These calculated values have been blurred a little, so none is exact

approximate DFT-HSE06 predicts that a vacancy–F defect pair (v(Si)–F(i)) in 4H-silicon carbide (remark: v_Si–F_i(+1) can rearrange into a lower defect; v_Si–F_i can rearrange into a lower defect; v_Si can rearrange into a lower defect) has a binding energy (positive if they attract) (v_Si(0) + F_i(+1) → v_Si–F_i(+1)) of 3.51 eV.